Estimates, from a fitted model

# ML-estimated elastic constant C11 [gigapascals]; ML-estimated compression modulus [GPa]; ML-estimated Young modulus [GPa]
Cd₀.₁Ne₀.₉: 4.92 2.83 6.4
PtNi₂O₄: 279 187 190
KCl₀.₉₂Br₀.₀₈: 39.4 17.9 22.6
K₀.₀₄Rb₀.₉₆BrO₃: 40.0 18.3 28.8
Ta₀.₉₇Ru₀.₀₃O₁.₀₂: 455 272 308
Mg₂CrTaO₆ [R3c]: 311 180 260
Ce₀.₂Y₀.₈: 59 36.8 52
KRbMoO₄: 48.4 26.5 30.1
Tb₂Zr₂O₇: 311 170 231
Ho₉SbC₆O₂₄: 194 116 123
GdScGaNi₂: 143 91 103
LiCoCl₃: 46.3 25.0 29.3
Fe₀.₈Mn₀.₂: 197 140 208
Na₇SbO₆: 109 61 89
Bi₀.₁Sb₀.₉: 88 40.0 55
CeAl₆: 147 81 120
Eu₃HfTiH₆O₁₀: 145 81 102
PbCa₀.₃Nb₀.₇O₃: 125 82 111
MnZn₂F₆: 136 95 90
Zr₃Ge: 196 112 156
Mn0.98Mg0.01Ca0.008Sr0.002CO3: 222 111 116
Ti0.8Al0.2C0.91: 464 219 392
B₅Si₃: 294 155 296
CsCuF3 [Pm-3m]: 60 38.2 55